Approximate values from a learned model for possibly hypothetical materials:

When N on O's site in Sc4Hf3O12 [P-1] (in the growth that favours it most) is calculated with ML-r2SCAN with HSE06 band edges (remark: further charges may be stable), the formation energy with the Fermi level at midgap is 1.2 eV.
We ran an ML model of the study of a defect (r2SCAN, against HSE06's band edges) on interstitial magnesium in La2W2O9 [P-1] (remark: further charges may be stable) and found that its mid-gap defect formation energy in the most favourable chemical-potential limit is -1.1 eV.
We ran ML-r2SCAN with HSE06 band edges on a native lanthanum interstitial in LaLuGeRuO8 [P21/m] (at the allowed chemical potentials that minimize its formation energy) (remark: further charges may be stable) and found that its formation energy with the Fermi level at midgap is 3.4 eV.
We ran ML-r2SCAN with HSE06 band edges on a fluorine-for-sulfur substitution in Cu2MgSiSeS3 [Cm] (at the allowed chemical potentials that minimize its formation energy) (remark: further charges may be stable) and found that its formation energy with the Fermi level at midgap is 2.2 eV.